Approximate values from a learned model (not calculations).

BaPtSe₂ (P4₁22, no. 91) / ML-r²SCAN / conduction-band effective mass 0.67 mₑ
Pb₈Zr₇TcO₂₄ (R3, no. 146) / ML-r²SCAN / conduction-band effective mass 4.2 mₑ
P16H19BrSr2O (P-1) / ML-r2SCAN+rVV10 / conduction-band effective mass 2.57 mₑ
CsKNi₂Mo₃O₁₃ (P42₁2, no. 90) / ML-r2SCAN+U / conduction-band effective mass 18.1 mₑ
Rb4Cd3Cl10 (I4/mmm) / ML-r2SCAN+rVV10 / conduction-band effective mass 0.44 mₑ
Ag₂PtF₆ (C2/m, no. 12) / ML-r2SCAN+U / conduction-band effective mass 1.88 mₑ
Fe4Nb2O9 (P-3c1) / ML-r2SCAN+U / conduction-band effective mass 4.3 mₑ
K3UPu2Te6 (C2/m) / ML-r2SCAN+rVV10 / conduction-band effective mass 11.5 mₑ
C₆H₆F₂S₂ (Pm, no. 6) / ML-r2SCAN+rVV10 / conduction-band effective mass 2.70 mₑ
CdPb₂ClO₂F (C2/c, no. 15) / ML-r2SCAN+rVV10 / conduction-band effective mass 0.59 mₑ
C11H10Cl4N2Pd (P-1) / ML-r2SCAN+rVV10 / conduction-band effective mass 5.0 mₑ
Rb₃BiCl₆ (C2/c, no. 15) / ML-r2SCAN+rVV10 / conduction-band effective mass 1.99 mₑ
Rb₂Ba₃Na₃FeW₃F₂₅ (Cc, no. 9) / ML-r2SCAN+U / conduction-band effective mass 28 mₑ
BeAl₂SiAs₄ (I-4, no. 82) / ML-r²SCAN / conduction-band effective mass 0.34 mₑ
Sr₂YCu₂GaO₇ (Ima2, no. 46) / ML-r2SCAN+U / conduction-band effective mass 1.03 mₑ
La₅Cu₃Si₄O₂₀ (C2, no. 5) / ML-r²SCAN / conduction-band effective mass 7.4 mₑ